Machine-learning estimates (not simulated directly).

ML-r2SCAN meta-GGA run on CuCaSF [P4/nmm, no. 129] finished: electron band mass = 0.39 m_0